Task: estimate the ML-r2SCAN result for Au2CoLa8 (C2/m).
Answer: rms Fermi velocity 2.54 ×10⁵ m/s

Task: estimate the ML-r2SCAN+D4 result for PaSe8Zr3 (R-3m).
Answer: magnetic moment 0.017 μB per atom